Learned estimates of DFT results for known or invented materials

formula; space group; functional; birefringence at 589 nm
PbNiIn2O6; #165; ML-r²SCAN+U; 0.110